Estimated by a model fitted to DFT

bixbyite In2O3, Cd on the In site next to Zn in place of one In atom
functional: ML-HSE06
pair binding energy at total charge +2: 0.57 eV

diamond cubic Si [Fd-3m], Ag_Si-Fe_i complex
functional: ML-predicted HSE06
remark: shallow levels aren't counted
ε(+1/0) above the valence band maximum: 0.53 eV

wurtzite GaN, lithium on the gallium site paired with an extra, interstitial cobalt atom
functional: ML-predicted HSE06
remark: shallow levels aren't counted
+1/0 ionization level above the VBM: 1.25 eV

3C-SiC, interstitially diffusing Hf [+2]
functional: ML-HSE06
migration barrier: 1.98 eV

quartz-type GeO2, Al substituting for Ge and the As_Ge substitutional defect on neighbouring sites
functional: estimated HSE06
remark: shallow levels aren't counted
+1/0 level relative to the VBM: 0.79 eV

HfO2 [Pca21], Li_Hf-O_i pair
functional: ML-estimated HSE06
remark: shallow levels aren't counted
E_C − ε(0/-1): 4.71 eV

wurtzite ZnO [P63mc], Li at a site normally held by Zn as a nearest neighbour of one B atom in place of a host Zn atom
functional: estimated HSE06
binding energy (positive if they attract) (B_Zn(+1) + Li_Zn(-1) → B_Zn–Li_Zn(0)): 0.63 eV

diamond, As_C-W_C pair
functional: surrogate HSE06
remark: shallow levels aren't counted
ε(+1/0) − E_V: 3.01 eV

wurtzite AlN, B_Al-In_Al pair
functional: ML-HSE06
remark: shallow levels aren't counted
ε(0/-2) referenced to the valence band edge: 5.58 eV

α-quartz SiO2, nearest-neighbor pair of Y at a Si site and Cd replacing a Si atom
functional: ML-estimated HSE06
pair binding energy (Cd_Si(0) + Y_Si(+1) → Cd_Si–Y_Si(+1)): 2.17 eV

θ-Al2O3, one Na atom in place of a host Al atom paired with a single O vacancy at nearest-neighbour distance
functional: ML-estimated HSE06
remark: shallow levels aren't counted
+2/+1 level relative to the VBM: 0.26 eV

InGaZnO4 [P2/m], substitutional As on the Zn sublattice next to a Se_O substitution, an ordered alloy
functional: ML-HSE06
remark: shallow levels aren't counted
+2/+1 level, VBM-referenced: 1.77 eV

HfZrO4 [Pc], Na in place of one Zr atom paired with a Zn atom occupying a Zr site, an ordered alloy
functional: estimated HSE06
energy released by the reaction Na_Zr(-1) + Zn_Zr(-2) → Na_Zr–Zn_Zr(-3): 0.56 eV

beta-Ga2O3 [C2/m], C on Ga's site next to interstitial Cr
functional: ML-predicted HSE06
binding energy, neutral complex from neutral partners: 1.75 eV

SiGe, ordered as zinc blende (the real alloy is random), Au on Ge's site next to F on Ge's site
functional: estimated HSE06
binding energy (positive if they attract) (Au_Ge(0) + F_Ge(+1) → Au_Ge–F_Ge(+1)): 1.4 eV

Rh [Fm-3m], vacancy-mediated P diffusion, fcc, on Rh's site, paired with a vacancy of Rh
functional: ML-predicted r2SCAN
rate-limiting migration barrier: 1.2 eV